{"formula": "NbN2", "sg": "P-3m1", "case": "(0001) surface", "xc": "ML-r2SCAN", "γ_surf [J/m^2]": 0.17}
{"formula": "VBiCa2O6", "sg": "Cmc2_1", "case": "tellurium substitutional on calcium", "xc": "ML-r2SCAN with HSE06 band edges", "remark": "further charges may be stable", "E(+/0) - E_VBM [eV]": 2.65}
{"formula": "Ga3Al5O12", "sg": "Ia-3d", "case": "(110) surface, from the bulk band edges", "xc": "ML-r2SCAN", "IP [eV]": 8.09}
{"formula": "Mg6Cu2SnPd7", "sg": "R3m", "xc": "ML-r2SCAN, quasi-harmonic to first order", "α_V/3 at 300 K (r2SCAN) [ppm/K]": 16.7}